compound	functional	remark	electron barrier from the first layer into the second [eV]
Bi0.5Y0.5ScO3/NaSbO3 interface, (001) orientation, at the in-plane lattice constant of LaGaO3	an ML model of a dielectric-dependent hybrid+SOC	this method failed a lab check	-2.51
Sr0.5Pb0.5Zr0.25Hf0.75O3/PbSn0.25Zr0.75O3 interface, (001) orientation, at the in-plane lattice constant of SrHf0.5Ti0.5O3	an ML model of a dielectric-dependent hybrid+SOC	this method failed a lab check	-0.97